# Surrogate-model predictions for real and hypothetical materials

We ran ML-r2SCAN on the MnCaO2(11-20) surface (P3m1, no. 156) and found that its ionization potential is 3.33 eV. We ran ML-r2SCAN+U on the Ni2HgMgO4(01-12) surface (P-3m1, no. 164) and found that its ionization potential is 5.05 eV. When the Al5As3Se3(10-10) surface (P31m, no. 157) is calculated with ML-r2SCAN, the ionization potential is 5.90 eV. We ran ML-r2SCAN+U on the Lu4CdO7(110) surface (Cmcm, no. 63) and found that its ionization potential is 5.56 eV. We ran ML-r2SCAN+rVV10 on the AlAgSe2(100) surface (P-4m2, no. 115) and found that its ionization potential is 5.94 eV. We ran ML-r2SCAN on the (010) surface of Li8CdSb2O10 (P-1) and found that its ionization potential is 5.66 eV. When the (010) surface of Mg(OH)2·H2O (Cc) is calculated with ML-r2SCAN, the ionization potential is 5.98 eV. When the WK2O4(100) surface (Fd-3m, no. 227) is calculated with ML-r2SCAN, the ionization potential is 5.90 eV. We ran ML-r2SCAN+rVV10 on the NiTlS(311) surface (P21/c, no. 14) and found that its ionization potential is 4.13 eV. We ran ML-r2SCAN on the (110) surface of K2Te (Fm-3m) and found that its ionization potential is 4.03 eV. When the Zn2HgMgTe4(112) surface (I-4, no. 82) is calculated with ML-r2SCAN+rVV10, the ionization potential is 5.52 eV. When the ZnGeSe3(301) surface (C2221, no. 20) is calculated with ML-r2SCAN+rVV10, the ionization potential is 5.88 eV. When the ScCaNaTeSe2(010) surface (Imm2, no. 44) is calculated with ML-r2SCAN, the ionization potential is 4.61 eV. We ran ML-r2SCAN+rVV10 on the SnBiSe2Cl(001) surface (Pnma, no. 62) and found that its ionization potential is 5.76 eV. We ran ML-r2SCAN+rVV10 on the (210) surface of Sr2Ta2O7 (Fd-3m) and found that its ionization potential is 4.78 eV. We ran ML-r2SCAN on the NbLuO4(111) surface (P42/mnm, no. 136) and found that its ionization potential is 7.08 eV.